Approximate values from a learned model for real and hypothetical materials (not first-principles results).

SrCaHf7O16 (R3) / ML-r2SCAN with spin–orbit coupling / magnitude of the valence-band spin splitting 0.59 meV
UTiTa2O10 (R3) / ML-r2SCAN with spin–orbit coupling / magnitude of the valence-band spin splitting 8.02 meV